ML estimates (not first-principles results).

Formula, Symmetry, Case, Functional, Result
LuPbCoO6, P-31c, -, ML-r2SCAN+U, Curie–Weiss temperature 11 K
Sn2TeS, P21/m, -, ML-r2SCAN and r2SCAN+rVV10, high-frequency polarizability α∞ 26 Å³ per formula unit
NaTaMo2S6, P-62m, neutral S vacancy, ML-r2SCAN, M_tot(with vacancy) − M_tot(pristine) 0.00 μB
Sc2ZnSe4, P63mc, -, ML-r2SCAN+rVV10, estimated bandgap volume deformation potential αV 2.2 eV